# Properties predicted by machine learning for materials that may not exist (not simulated directly)

When ZnIr2Ga3 (Cmmm) is calculated with ML-DFT-r2SCAN, the Debye temperature TD is 307 K. When Al₂LaBiO₆ (P2₁/c) is calculated with ML-DFT-r2SCAN, the 33 component of the elastic stiffness tensor in Voigt notation is 284 GPa. We ran ML-DFT-r2SCAN on Sc2Ni2Sn (Immm) and found that its bulk modulus −V(∂P/∂V) is 111 GPa. We ran ML-DFT-r2SCAN on Ca₉V₈Mo₃Pt (P2/m) and found that its magnitude of the spin polarization at the Fermi level is 0.7 %. We ran ML-DFT-r2SCAN on LaYSr₂ (Cmcm) and found that its real part of the dielectric function at 633 nm is -7.0. We ran ML-r²SCAN shifted to the HSE06 gap on SrGaO₂Br (Cmcm) and found that its long-wavelength Δn is 0.054. We ran ML-DFT-r2SCAN on BaMgSi₄Ag₁₂ (P4/mmm) and found that its maximum plasma frequency is 5.10 eV. We ran ML-r²SCAN+U and HSE06 on SrSnGeF₆ (P312) and found that its largest piezoelectric energy harvesting (PEH) figure of merit is 7.97 GPa.